Estimates, from a fitted model

ML-estimated Debye temperature Θ_D [kelvin]:
TeP$_{0.97}$S$_{1.03}$ = 160
AlBNZr$_{3}$ = 520
Ce$_{0.85}$Nd$_{0.15}$B$_{6}$ (Pm$\bar{3}$m) = 670
LaYNi = 180
Se0.98Te0.02 = 150
NbPt$_{2}$Si$_{2}$ (P2$_{1}$/m) = 290
CeRe12Ru4 = 300
Sr0.94Ru3.6Ir0.4Sb12.08 = 270
Be$_{0.6}$Ni$_{0.4}$ = 690
BiEu = 150
GdNb2Ge6Mo2C = 400
AsLi$_{2}$Rb = 260
SrCu2Sb0.8As1.2 = 230
Cd$_{2}$GdPt$_{5}$ = 230
Ge$_{3}$LaNi = 300
Ni$_{4}$Sb$_{2.3}$Sn$_{9.7}$ = 240
K$_{7}$Ta$_{3}$ (I$\bar{4}$3m) = 120
Cu$_{3}$EuSi = 260
CuRh$_{2}$Se$_{3.87}$Te$_{0.13}$ = 200
Al$_{4}$Ge$_{2}$LaPd = 360
SiW3 = 440
Li0.3TaSe0.25S1.75 = 250
Al$_{8}$Co$_{2}$Sn$_{2}$Yb = 390
HfIrTi (Pnma) = 250
AsCePb = 190
Fe$_{2}$GeV$_{5}$ = 510
Ta$_{0.98}$Zr$_{0.02}$ = 260
O$_{12}$RbSmV$_{4}$ = 330
MnS$_{4}$Yb$_{2}$ (Fd$\bar{3}$m) = 250
Ir$_{2}$La$_{2}$O$_{7}$ = 390
CdS$_{3}$Ti = 280
Na1.5Li0.5Sb4O7 = 250